# Surrogate-model predictions for known or invented materials (not first-principles results)

1. ordered Hg0.5Cd0.5S [No. 115]: ML-r²SCAN+rVV10 hole mass 0.76 m_0
2. BeCr2N3 [No. 36], (3 1 0) surface plane: ML-r²SCAN work function φ 4.44 eV
3. MgPd5In [No. 123], paired Mg-on-Pd and Pd-on-Mg antisites, charge: 0: ML-r²SCAN site-exchange energy for two neighboring atoms 0.57 eV
4. Cs2Te3 [No. 36], (0 1 0) surface plane: ML-r²SCAN E_surf 0.15 J m-2
5. Ag2HgGeTe2O2 [No. 5], Ag_i center: an ML model of the study of a defect (r²SCAN+rVV10, against HSE06's band edges) (remark: further charges may be stable) ΔHf of the defect at EF = E_VBM + Eg/2 in its most favorable growth limit 0.40 eV
6. Ac2TiNbO3N3 [No. 4], (1 0 0) surface plane: ML-r²SCAN E_surf 1.33 J m-2
7. ordered GaSb0.75As0.25 [No. 215], Cr_As center, in the growth limit that most favours this defect: ML-r²SCAN+rVV10 with HSE06 band edges (remark: further charges may be stable) formation energy with the Fermi level at midgap 1.67 eV
8. ZnAu2GeS4 [No. 82], Ge_i center: ML-HSE06 (remark: further charges may be stable) acceptor ionization energy (-1/0) 1.20 eV
9. Sc2Ni3Rh [No. 166]: ML-r²SCAN enthalpy of formation -0.57 eV atom⁻¹
10. Mg8B12O25 [No. 215]: ML-r²SCAN+rVV10 bulk modulus K 164 GPa
11. glassy TeO2-SiO2-Al2O3 (molar ratio 62.6:34.9:2.6): ML-r²SCAN+rVV10 (remark: a learned potential made the glass) formation energy relative to the pure elements -1.79 eV atom⁻¹
12. amorphous Ge52Ni48 oxide: ML-r²SCAN with HSE06's shift (remark: a learned potential made the glass; this method failed a lab check) predicted Tauc gap 3.94 eV